At the ML-r2SCAN meta-GGA level, Ba<sub>2</sub>Mn<sub>2</sub>Au<sub>3</sub> (Cmcm) shows an Im ε<sub>inter</sub> at ħω = 5 eV of 5.52.
According to ML-r2SCAN meta-GGA, Ni<sub>5</sub>Zn<sub>2</sub>Si (Pbam) has an Im ε<sub>inter</sub> at ħω = 5 eV of 8.11.
At the ML-r2SCAN meta-GGA level, Ta<sub>2</sub>CoAtIr<sub>2</sub> (C222) shows an Im ε<sub>inter</sub> at ħω = 5 eV of 13.2.
At the ML-r2SCAN meta-GGA level, YVB<sub>4</sub> (P6/mmm) shows an Im ε<sub>inter</sub> at ħω = 5 eV of 8.15.
At the ML-r2SCAN meta-GGA level, SrNiRhP<sub>2</sub> (I-4m2) shows an Im ε<sub>inter</sub> at ħω = 5 eV of 6.56.
According to ML-r2SCAN meta-GGA, La2Ag3In5 (P-4m2) has an Im ε<sub>inter</sub> at ħω = 5 eV of 5.70.
At the ML-r2SCAN meta-GGA level, ZnPtOsAu (I-4m2) shows an Im ε<sub>inter</sub> at ħω = 5 eV of 7.33.
At the ML-r2SCAN meta-GGA level, ScCuAl<sub>4</sub> (Cmcm) shows an Im ε<sub>inter</sub> at ħω = 5 eV of 7.04.
According to ML-r2SCAN meta-GGA, YCuGe<sub>2</sub> (Cmcm) has an Im ε<sub>inter</sub> at ħω = 5 eV of 8.7.
According to ML-r2SCAN meta-GGA, ScMnCu<sub>4</sub>ZnGa (P6<sub>3</sub>/mmc) has an Im ε<sub>inter</sub> at ħω = 5 eV of 7.53.
According to ML-r2SCAN meta-GGA, Ni<sub>9</sub>GaAs<sub>2</sub> (P4/mmm) has an Im ε<sub>inter</sub> at ħω = 5 eV of 8.40.
At the ML-r2SCAN meta-GGA level, Rh<sub>5</sub>As<sub>2</sub> (C2/c) shows an Im ε<sub>inter</sub> at ħω = 5 eV of 8.18.
At the ML-r2SCAN meta-GGA level, Cs<sub>2</sub>MgCo<sub>2</sub>As<sub>4</sub>Pd (Amm2) shows an Im ε<sub>inter</sub> at ħω = 5 eV of 5.73.
At the ML-r2SCAN meta-GGA level, Ir3Te6S2 (R-3) shows an Im ε<sub>inter</sub> at ħω = 5 eV of 9.7.
At the ML-r2SCAN meta-GGA level, SrPdMg<sub>2</sub>Al (Imm2) shows an Im ε<sub>inter</sub> at ħω = 5 eV of 2.98.
According to ML-r2SCAN meta-GGA, YCr<sub>3</sub>C<sub>4</sub> (Cmmm) has an Im ε<sub>inter</sub> at ħω = 5 eV of 10.1.
At the ML-r2SCAN meta-GGA level, Ti5Rh2Mg4 (P321) shows an Im ε<sub>inter</sub> at ħω = 5 eV of 7.75.
At the ML-r²SCAN+rVV10 level, Ti<sub>2</sub>In<sub>2</sub>O (P-3m1) shows an Im ε<sub>inter</sub> at ħω = 5 eV of 7.81.
At the ML-r2SCAN meta-GGA level, Hf<sub>3</sub>SiC<sub>2</sub> (P6<sub>3</sub>/mmc) shows an Im ε<sub>inter</sub> at ħω = 5 eV of 7.91.
At the ML-r2SCAN meta-GGA level, Sn<sub>2</sub>PSe (R-3m) shows an Im ε<sub>inter</sub> at ħω = 5 eV of 3.95.
At the ML-r2SCAN meta-GGA level, Ga<sub>2</sub>Pd<sub>9</sub>In (I-4m2) shows an Im ε<sub>inter</sub> at ħω = 5 eV of 5.63.
At the ML-r2SCAN meta-GGA level, RuIr<sub>6</sub>Sn<sub>2</sub> (C2/m) shows an Im ε<sub>inter</sub> at ħω = 5 eV of 9.2.
According to ML-r2SCAN meta-GGA, Sr<sub>2</sub>Mg<sub>2</sub>Al<sub>4</sub>InIr<sub>2</sub>Pt<sub>4</sub> (Cm) has an Im ε<sub>inter</sub> at ħω = 5 eV of 5.11.
According to ML-r²SCAN+rVV10, BaPdC (P4/nmm) has an Im ε<sub>inter</sub> at ħω = 5 eV of 4.27.